Surrogate-model predictions

V₃B₂ (110) on a Ru (101̄0) substrate
functional: ML-predicted r2SCAN+rVV10
work of separation per unit area: 6 J m-2

Pnma Sb2S3(101) on P-3m1 CaI2(0001)
functional: ML-predicted r2SCAN+rVV10
work of separation per unit area: 0.2 J m-2

Bi (011̄2) on a Ta (100) substrate
functional: ML-predicted r2SCAN+rVV10
work of separation per unit area: 3 J m-2

P-3m1 Ta2C(0001) on F-43m InP(111)B
functional: ML-predicted r2SCAN+rVV10
remark: this method failed a lab check: work of separation
work of separation per unit area: 3.6 J m-2

Mo₂GaC (0001) on a BaSb₂O₆ (101̄1) substrate
functional: ML-predicted r2SCAN+rVV10
remark: this method failed a lab check: work of separation
work of separation per unit area: 2.9 J m-2

I4/m Ti5Se4(110) on P63/mmc Ru2B3(10-12)
functional: ML-predicted r2SCAN+rVV10
work of separation per unit area: 2 J m-2

RbI (110) on a CdF₂ (110) substrate
functional: ML-predicted r2SCAN+rVV10
work of separation per unit area: 0.5 J m-2

Mo (110) on a MgF₂ (101) substrate
functional: ML-predicted r2SCAN+rVV10
remark: this method failed a lab check: work of separation
work of separation per unit area: 0.8 J m-2